According to ML-r2SCAN+rVV10, a-Si₂₃Te₁₁S₆₆ (remark: a learned potential made the glass) has an energy of formation of -0.41 eV per atom.
At the ML-r²SCAN level, Ta₇₄Zr₁₂Si₁₄ metallic glass (remark: a learned potential made the glass) shows an energy of formation of -0.05 eV per atom.
According to ML-r2SCAN+rVV10, a-Sn₁₂Ge₄₂Te₂₀S₂₆ (remark: a learned potential made the glass) has an energy of formation of -0.10 eV per atom.
According to ML-r2SCAN+rVV10, amorphous Bi42Ta29Pb29 oxide (remark: a learned potential made the glass) has an energy of formation of -1.99 eV per atom.
At the ML-r2SCAN+rVV10 level, amorphous Zn76Ni24 oxide (remark: a learned potential made the glass) shows an energy of formation of -1.48 eV per atom.
At the ML-r2SCAN+rVV10 level, amorphous 86.4Nb₂O₅·7.8Al₂O₃·5.8TiO₂ (remark: a learned potential made the glass) shows an energy of formation of -2.87 eV per atom.
According to ML-r2SCAN+rVV10, amorphous As37Ge20S43 (remark: a learned potential made the glass) has an energy of formation of -0.10 eV per atom.
At the ML-r2SCAN+rVV10 level, amorphous Si41Ta30Al29 oxide (remark: a learned potential made the glass) shows an energy of formation of -3.01 eV per atom.